Learned estimates of DFT results for materials that may not exist (not calculations):

ML-HSE06+SOC run on Ga0.4375In0.5625As/AlSb0.5625P0.4375 heterojunction, coherently strained to (001)-oriented InP (remark: this method failed a lab check) finished: conduction band discontinuity ΔE_c (positive if higher in AlP0.4375Sb0.5625) = 0.7 eV
ML-HSE06+SOC run on InP/Al0.25In0.75As heterojunction, coherently strained to (110)-oriented InP (remark: this method failed a lab check) finished: conduction band discontinuity ΔE_c (positive if higher in In0.75Al0.25As) = -0.1 eV
ML-HSE06+SOC run on GaN/In0.1875Al0.5Ga0.3125N on In0.3125Ga0.6875N(0001) (remark: this method failed a lab check) finished: conduction band discontinuity ΔE_c (positive if higher in In0.1875Al0.5Ga0.3125N) = 0.1 eV
ML-HSE06+SOC run on AlSb/Ga0.6875Al0.3125Sb heterojunction, coherently strained to (001)-oriented InP (remark: this method failed a lab check) finished: conduction band discontinuity ΔE_c (positive if higher in Al0.3125Ga0.6875Sb) = 0.1 eV
ML-HSE06+SOC run on MgS/In0.5625Ga0.4375As0.5625P0.4375 heterojunction, coherently strained to (001)-oriented GaAs (remark: this method failed a lab check) finished: conduction band discontinuity ΔE_c (positive if higher in In0.5625Ga0.4375As0.5625P0.4375) = -0.8 eV
ML-HSE06+SOC run on Si/Ge0.25Si0.75 heterojunction, coherently strained to (001)-oriented GaAs (remark: this method failed a lab check) finished: conduction band discontinuity ΔE_c (positive if higher in Si0.75Ge0.25) = 0.2 eV
ML-HSE06+SOC run on GaAs0.625Sb0.375/InAs0.9375Sb0.0625 on In0.375Al0.625As(001) (remark: this method failed a lab check) finished: conduction band discontinuity ΔE_c (positive if higher in InAs0.9375Sb0.0625) = -0.6 eV
ML-HSE06+SOC run on Ga0.5625In0.4375As/In0.5625Al0.0625Ga0.375P heterojunction, coherently strained to (001)-oriented In0.125Ga0.875As (remark: this method failed a lab check) finished: conduction band discontinuity ΔE_c (positive if higher in In0.5625Al0.0625Ga0.375P) = 0.5 eV
ML-HSE06+SOC run on Cd0.5Mg0.5S0.9375Se0.0625/Si0.65625Ge0.34375 on Ge(110) (remark: this method failed a lab check) finished: conduction band discontinuity ΔE_c (positive if higher in Si0.65625Ge0.34375) = 0.0 eV
ML-HSE06+SOC run on In0.1875Ga0.8125As0.625Sb0.375/Zn0.4375Cd0.125Mg0.4375Se on In0.25Al0.75Sb(001) (remark: this method failed a lab check) finished: conduction band discontinuity ΔE_c (positive if higher in Zn0.4375Cd0.125Mg0.4375Se) = 0.6 eV
ML-HSE06+SOC run on In0.6875Ga0.3125P0.9375Sb0.0625/Zn0.8125Mg0.1875S0.1875Se0.8125 on Si0.5Ge0.5(001) (remark: this method failed a lab check) finished: conduction band discontinuity ΔE_c (positive if higher in Zn0.8125Mg0.1875S0.1875Se0.8125) = 0.2 eV
ML-HSE06+SOC run on Ge0.34375Si0.65625/Ga0.0625Al0.9375As heterojunction, coherently strained to (110)-oriented Si0.75Ge0.25 (remark: this method failed a lab check) finished: conduction band discontinuity ΔE_c (positive if higher in Al0.9375Ga0.0625As) = 0.0 eV
ML-HSE06+SOC run on InP/Ga0.5Al0.5Sb heterojunction, coherently strained to (001)-oriented GaSb (remark: this method failed a lab check) finished: conduction band discontinuity ΔE_c (positive if higher in Al0.5Ga0.5Sb) = 0.9 eV
ML-HSE06+SOC run on Ga0.1875In0.8125As/Ga0.5In0.5As heterojunction, coherently strained to (001)-oriented In0.75Al0.25As (remark: this method failed a lab check) finished: conduction band discontinuity ΔE_c (positive if higher in In0.5Ga0.5As) = 0.1 eV
ML-HSE06+SOC run on AlAs/AlAs0.5625P0.4375 on AlP(001) (remark: this method failed a lab check) finished: conduction band discontinuity ΔE_c (positive if higher in AlAs0.5625P0.4375) = 0.0 eV
ML-HSE06+SOC run on In0.3125Al0.4375Ga0.25N/Al0.9375Ga0.0625N on Al0.1875Ga0.8125N(0001) (remark: this method failed a lab check) finished: conduction band discontinuity ΔE_c (positive if higher in Al0.9375Ga0.0625N) = 1.6 eV
ML-HSE06+SOC run on Sn0.09375Si0.90625/Ge0.3125Si0.6875 heterojunction, coherently strained to (001)-oriented GaAs (remark: this method failed a lab check) finished: conduction band discontinuity ΔE_c (positive if higher in Si0.6875Ge0.3125) = 0.0 eV
ML-HSE06+SOC run on Al0.1875Ga0.8125As0.125Sb0.875/ZnS0.25Se0.75 on InAs(001) (remark: this method failed a lab check) finished: conduction band discontinuity ΔE_c (positive if higher in ZnS0.25Se0.75) = -0.4 eV
ML-HSE06+SOC run on Sn0.75Al0.25/Si heterojunction, coherently strained to (001)-oriented Si0.34375Ge0.625Sn0.03125 (remark: this method failed a lab check) finished: conduction band discontinuity ΔE_c (positive if higher in Si) = -0.6 eV
ML-HSE06+SOC run on AlSb0.4375As0.5625/In0.25Al0.75As0.75Sb0.25 heterojunction, coherently strained to (001)-oriented InP (remark: this method failed a lab check) finished: conduction band discontinuity ΔE_c (positive if higher in In0.25Al0.75As0.75Sb0.25) = 0.0 eV
ML-HSE06+SOC run on Zn0.9375Mg0.0625O/Ga0.3125Al0.6875N heterojunction, coherently strained to (0001)-oriented GaN (remark: this method failed a lab check) finished: conduction band discontinuity ΔE_c (positive if higher in Al0.6875Ga0.3125N) = 1.1 eV
ML-HSE06+SOC run on GaP0.75As0.25/AlAs heterojunction, coherently strained to (001)-oriented GaP (remark: this method failed a lab check) finished: conduction band discontinuity ΔE_c (positive if higher in AlAs) = -0.5 eV
ML-HSE06+SOC run on GaAs0.125Sb0.875/AlAs0.625Sb0.375 on In0.75Al0.25As(001) (remark: this method failed a lab check) finished: conduction band discontinuity ΔE_c (positive if higher in AlAs0.625Sb0.375) = 0.1 eV
ML-HSE06+SOC run on In0.625Al0.375As0.3125P0.6875/Al0.375In0.625As heterojunction, coherently strained to (001)-oriented InAs0.9375P0.0625 (remark: this method failed a lab check) finished: conduction band discontinuity ΔE_c (positive if higher in In0.625Al0.375As) = -0.3 eV
ML-HSE06+SOC run on Hg0.5Zn0.375Mg0.125S/Ga0.625Al0.375As heterojunction, coherently strained to (001)-oriented AlP0.6875Sb0.3125 (remark: this method failed a lab check) finished: conduction band discontinuity ΔE_c (positive if higher in Al0.375Ga0.625As) = 1.0 eV
ML-HSE06+SOC run on Ga0.625In0.375Sb/Al0.75In0.25As heterojunction, coherently strained to (001)-oriented InP (remark: this method failed a lab check) finished: conduction band discontinuity ΔE_c (positive if higher in In0.25Al0.75As) = 0.1 eV
ML-HSE06+SOC run on Ga0.8125Al0.1875Sb/Al0.25In0.75P heterojunction, coherently strained to (001)-oriented GaSb (remark: this method failed a lab check) finished: conduction band discontinuity ΔE_c (positive if higher in In0.75Al0.25P) = -0.3 eV
ML-HSE06+SOC run on Ga0.75In0.25N/In0.0625Al0.5Ga0.4375N heterojunction, coherently strained to (0001)-oriented ZnO (remark: this method failed a lab check) finished: conduction band discontinuity ΔE_c (positive if higher in In0.0625Al0.5Ga0.4375N) = 1.0 eV
ML-HSE06+SOC run on InAs/In0.125Al0.1875Ga0.6875Sb on InP(001) (remark: this method failed a lab check) finished: conduction band discontinuity ΔE_c (positive if higher in In0.125Al0.1875Ga0.6875Sb) = 1.0 eV
ML-HSE06+SOC run on Sn0.96875Si0.03125/In0.5Ga0.5As0.125P0.875 heterojunction, coherently strained to (001)-oriented GaAs (remark: this method failed a lab check) finished: conduction band discontinuity ΔE_c (positive if higher in In0.5Ga0.5As0.125P0.875) = 0.2 eV
ML-HSE06+SOC run on GaSb0.4375As0.5625/Al0.125In0.875As heterojunction, coherently strained to (110)-oriented InP (remark: this method failed a lab check) finished: conduction band discontinuity ΔE_c (positive if higher in In0.875Al0.125As) = -0.3 eV
ML-HSE06+SOC run on GaAs0.375Sb0.625/In0.0625Al0.9375Sb on AlAs0.625Sb0.375(110) (remark: this method failed a lab check) finished: conduction band discontinuity ΔE_c (positive if higher in In0.0625Al0.9375Sb) = 0.0 eV